Approximate values from a learned model for materials that may not exist:

a-SiO2/a-HfO2 (oxide layer: 50% La + 50% Sr)
functional: ML-r2SCAN meta-GGA
remark: a learned potential made the glass; this method failed a lab check; the HfO2 is largely crystalline
threshold shift: -0.957 V

Na6SrCaFe4(PO4)6 (R-3)
functional: ML-r2SCAN+U+rVV10 and HSE06
electronic permittivity: 2.79

AlGaAs2(001) covered by PdAs2
functional: ML-r2SCAN with HSE06 band edges
remark: this method failed a lab check
electron barrier: 1.15 eV

YAu on ZnO(000-1)
functional: ML-r2SCAN meta-GGA
interface energy: -4.16 J/m²

Ra2GaTaO6 (Fm-3m), 300 K
functional: ML-r2SCAN meta-GGA
isotopically pure lattice thermal conductivity: 7.0 W/(m K)

non-crystalline S-Te-Se-Ga-Ge (30 at.% Te, 17 at.% Se, 15 at.% Ga and 8 at.% Ge, balance S)
functional: ML-r2SCAN+D3
remark: a learned potential made the glass
formation energy: -0.26 eV/atom

SrPdP2O7 (P-1)
functional: ML-r2SCAN meta-GGA
predicted band gap: 1.63 eV

Ca3RhO7 (Cmcm)
functional: ML-r2SCAN meta-GGA
shear modulus: 52 GPa

Sm2MgGe2 (Cmmm)
functional: ML-r2SCAN meta-GGA
shear modulus: 48.5 GPa

AgIn2SbO6 (R3), (10-11)-oriented surface
functional: ML-DFT-LDA
surface energy: 1.15 J/m²

ScAg on α-Ga2O3(0001)
functional: ML-r2SCAN with HSE06 band edges
remark: this method failed a lab check
electron barrier: -0.06 eV

Na4Ge4Sb2MoO18 (Cm), O migration by the vacancy mechanism, charge: -2, path: the easiest
functional: ML-r2SCAN on a learned potential's paths
migration barrier: 0.86 eV

RaMoF6 (R-3m)
functional: ML-HSE06 hybrid DFT
predicted band gap: 2.10 eV

non-crystalline YHfON (21.1 at.% Y, 18.7 at.% Hf, 42.1 at.% O and 18 at.% N)
functional: ML-r2SCAN with HSE06's shift
remark: a learned potential made the glass; this method failed a lab check
predicted Tauc gap: 3.61 eV

Sc2In3GaGe2 (Amm2)
functional: ML-r2SCAN meta-GGA
formation energy: -0.38 eV per atom

K4Na4N5 (Pm-3)
functional: ML-r2SCAN meta-GGA
remark: without LO-TO splitting
highest zone-center phonon frequency: 1388 cm⁻¹